Wherever a method is named below, the value is a machine-learned estimate of what it would give, not a calculation or measurement. Some random noise has been added.

Using ML-estimated hybrid DFT (HSE06), we find that the binding energy (positive if they attract) (between neutral defects) for the (Bi(Si)–Sc(Si)) defect complex in zircon-type ZrSiO4 is about 5.0 eV.
Method: ML-estimated DFT (r2SCAN); property: dopant segregation energy (positive if the dopant prefers the semiconductor interior to every interface site); structure: the O_i defect at the Ge (001) face beneath a layer of Zr (remark: an idealized interface); value: -2.43 eV.
With the ML-estimated DFT (r2SCAN) functional, the relaxed work of separation (impurity left on the energetically preferred surface) for an interface holding 0.24 ML of S between Ir (111) and ZnGa2O4 (001) (spinel type) (remark: not checked against measurements) works out to 0.2 J/m2.
If ML-estimated hybrid DFT (HSE06) is used for bromine at the oxygen position complexed with interstitial iron in ZnO (zinc oxide), the resulting binding energy (positive if they attract) (between neutral defects) is -0.3 eV.
The ML-estimated DFT (r2SCAN) work of adhesion (energy per area to part the interface into relaxed surfaces, leaving the impurity where the energy is lower) for Tl (0001) in contact with MoSi2 (001) (molybdenum disilicide type) across an interface containing 0.33 ML of H (remark: not checked against measurements) is about 0.8 J/m2.
For one vanadium atom in an interstitial position held at a vacancy with four Bi on neighbouring lattice sites in Ge, the interstitial trapping energy (energy before capture minus energy after, neutral charge states throughout) expected from ML-estimated hybrid DFT (HSE06) is 0.8 eV.
If ML-estimated hybrid DFT (HSE06) is used for a vacancy of C next to Pt on C's site in C (Fd-3m), the resulting binding energy of the complex (positive means attraction) for neutral defects is 9.7 eV.
For one Cr atom in an interstitial position at the junction of Pt and Si (110) (remark: an idealized interface), we find the ML-estimated DFT (r2SCAN) segregation energy to be -1.3 eV.
